{"formula": "amorphous Al23.2La8.9Si6.6O61.3", "xc": "an ML model of a learned potential", "ρ [g cm⁻³]": 3.76}
{"formula": "InTaO4 (indium orthotantalate)", "sg": "P2/c", "case": "In-site Sn (Sn_In)", "xc": "ML-DFT-HSE06", "remark": "further charges may be stable", "(+1/0) thermodynamic transition level above the valence band edge [eV]": 4.73}
{"formula": "amorphous gallium-arsenic-tellurium (9 at.% Ga, 21 at.% As and 70 at.% Te)", "xc": "ML-r²SCAN+D3", "remark": "a learned potential made the glass", "energy of formation (E_form) [eV/atom]": 0.03}
{"formula": "Tl2GeF6 (thallium hexafluorogermanate)", "sg": "P-3m1", "case": "(0001) face", "xc": "ML-DFT-r2SCAN", "ionization potential [eV]": 7.59}